Estimates for ideal, clean interfaces

{"compound": "cubic NdMg2(111)/cubic Ti3InN(111) stack", "method": "surrogate r2SCAN+rVV10", "work of separation [J/m²]": 2.73}
{"compound": "orthorhombic Ni2Si(001)/rhombohedral LiPb(11-20) stack", "method": "surrogate r2SCAN+rVV10", "work of separation [J/m²]": 2.3}
{"compound": "cubic TaIr3(111)/cubic FeNi3(111) stack", "method": "surrogate r2SCAN+rVV10", "work of separation [J/m²]": 4.66}
{"compound": "tetragonal W5Si3(110)/trigonal SrZn2As2(10-11) stack", "method": "surrogate r2SCAN+rVV10", "remark": "this method failed a lab check: work of separation", "work of separation [J/m²]": 1.74}
{"compound": "hexagonal Hf(10-11)/cubic NdSe(100) stack", "method": "surrogate r2SCAN+rVV10", "work of separation [J/m²]": 1.93}
{"compound": "Pm-3m ErMg(110) on P4/nmm Ba2OTe(001)", "method": "surrogate r2SCAN+rVV10", "remark": "this method failed a lab check: work of separation", "work of separation [J/m²]": 0.57}
{"compound": "P-3m1 NiTe2(0001) on Pm-3m LaMg(110)", "method": "surrogate r2SCAN+rVV10", "work of separation [J/m²]": 1.9}
{"compound": "hexagonal WB2(0001)/cubic YIr2(111) stack", "method": "surrogate r2SCAN+rVV10", "work of separation [J/m²]": 4.63}